Formula; Space group; Method; Rate of change of the band gap with pressure [meV/GPa]
NaPdF3; P-1, no. 2; ML-r2SCAN; -12